A machine-learned model estimated all of the following values to approximate the stated functional; they are not calculations or measurements. Some random noise has been added.

For a system consisting of Cr(110) on rock salt-structured TaN(110) with 2.4e14 atoms/cm² of P where the two meet (remark: this method has passed no lab check, and failed one on pairs that react), the estimated r²SCAN+rVV10 work of separation is about 3.6 J m-2.
Estimated DFT-HSE06 | a Zn vacancy complexed with a N interstitial defect in zincblende zinc monosulfide (F-43m, no. 216) | pair binding energy (positive if bound) for neutral defects | about 2.50 eV
Within the estimated DFT-r2SCAN approximation, the minimum segregation energy (interface minus semiconductor interior, at the most favourable site) for a single Be atom replacing Si at the HfNi₂Si₂/Si(111) interface (remark: an idealized interface) takes the value about -1.04 eV.
In the case of a single InAsV defect in Si (remark: all defects neutral), the total vacancy-dopant binding energy from estimated DFT-HSE06 is about 3.8 eV.
In estimated r²SCAN+rVV10, the relaxed work of separation (impurity left on the energetically preferred surface) associated with Ba(110) bonded to Zr-terminated ZrB₂(0001) with 7.7 atoms of O per square nanometre in between (remark: this method has passed no lab check, and failed one on pairs that react) is about 1.5 J m-2.
For the Ru interstitial added to a vacancy whose nearest neighbours include four C in diamond cubic Si (remark: all defects neutral), the interstitial-to-cluster binding energy expected from estimated DFT-HSE06 is 1.3 eV.
Evaluating the E$_{bind}$ for neutral defects (energy released on pairing) for a defect pair of an As atom occupying an O lattice site and an Al atom occupying a Hf lattice site in ordered Hf$_{0.5}$Zr$_{0.5}$O$_2$ (Pc, monoclinic, ordered alloy) with estimated DFT-HSE06 gives 2.9 eV.
For a system consisting of Se on a host lattice site in the interfacial region of LaCu₂/Si(111) (remark: an idealized interface), the estimated DFT-r2SCAN bulk-to-interface segregation energy is -2.20 eV.
The table lists the estimated DFT-HSE06 binding energy of the complex (neutral pair from neutral constituents, isolated defects minus complex) for a substitutional S impurity at the F site next to a substitutional Ge impurity at the Ca site in calcium fluoride (#225) as 6.7 eV.
Based on estimated DFT-HSE06, the binding energy (positive if they attract) (between neutral defects) for Re_{Si}–Ti_{Si} in 4H-SiC is estimated at 0.63 eV.
The estimated DFT-HSE06 data give the binding energy (neutral pair from neutral constituents, energy cost of separating the pair) for zinc on a lattice site complexed with niobium on a lattice site in germanium as 0.72 eV.
